Estimates for ideal, clean interfaces

crystal, method, work of separation (WoS) [J m-2]
hexagonal Mo₂GaC(0001) on top of cubic Au(110), ML-predicted r²SCAN+rVV10, 3.5